Surrogate-model predictions

ML-estimated HSE06 predicts that a complex of Be at an Al site and Li replacing an Al atom in α-Al2O3 (remark: shallow levels aren't counted) has a ε(-2/-3) referenced to the valence band edge of 2.56 eV.

surrogate HSE06 predicts that a complex of vanadium on a lattice site and lithium in an interstitial position in diamond (C) (remark: shallow levels aren't counted) has a transition level above valence band (+1/0) of 2.57 eV.

ML-predicted HSE06 gives the 1NN complex of one O atom in an interstitial position with a single Se atom replacing Si in zinc-blende SiGe (an ordered alloy) a binding energy with pair and constituents neutral of 0.3 eV.

surrogate HSE06 predicts that the first-neighbour pair formed by a single C interstitial and Mo on the Sc sublattice in cubic Sc2O3 (Ia-3) (remark: shallow levels aren't counted) has a +1/0 level, VBM-referenced of 3.53 eV.

estimated HSE06 gives C at a Hf site paired with Ca at a Hf site in monoclinic HfO2 a fixed-charge binding energy (q = +1) of 1.52 eV.

ML-HSE06 gives substitutional Mg on the B site and Zr on the B sublattice side by side in h-BN (P63/mmc) an energy released by the reaction Mg_B(+1) + Zr_B(+1) → Mg_B–Zr_B(+2) of 0.6 eV.

surrogate HSE06 predicts that the first-neighbour pair formed by Zn at a site normally held by Al and Ni occupying one Al site in 2H-AlN (remark: shallow levels aren't counted) has an energy of the -2/-3 transition below the conduction band bottom of 0.09 eV.

surrogate HSE06 predicts that the W_Zr substitutional defect in the first coordination shell of the Ta_Zr substitutional defect in monoclinic ZrO2 (remark: shallow levels aren't counted) has a transition level above valence band (+1/0) of 4.51 eV.